formula  space group  case  functional  electron work function [eV]
La5Zn3  P63/mcm  (10-12) surface  ML-r2SCAN  2.98
Y3Ir3Bi4  I-43d  (110) surface  ML-r2SCAN+rVV10  3.99
orthorhombic Al1 Ti1 Y1  Pnma, #62  (210) surface plane  ML-r2SCAN  3.72
Ta5Ir3  P4/mmm  (214) surface  ML-r2SCAN+rVV10  4.37
hexagonal C1 Si3 Zr5  P63/mcm, #193  (11-22) surface plane  ML-PBEsol  3.65
ScSb  Fm-3m  (110) surface  ML-r2SCAN  4.32
monoclinic Cu2 Ni14 Si1 V1 Y3  C2/m, #12  (31-2) surface plane  ML-r2SCAN  4.14
hexagonal B6 Nb2 Ti1  P6/mmm, #191  (0001) surface plane  ML-PBEsol  4.14
monoclinic C6 Hf1 Zr5  C2/m, #12  (131) surface plane  ML-r2SCAN  4.07
cubic Co2 Ga1 Ge1  Fm-3m, #225  (211) surface plane  ML-r2SCAN  4.61
monoclinic Pt1 Sb1 Te4  P2/m, #10  (001) surface plane  ML-r2SCAN  4.88
KLu2PaS4  R-3m  (01-18) surface  ML-r2SCAN  2.33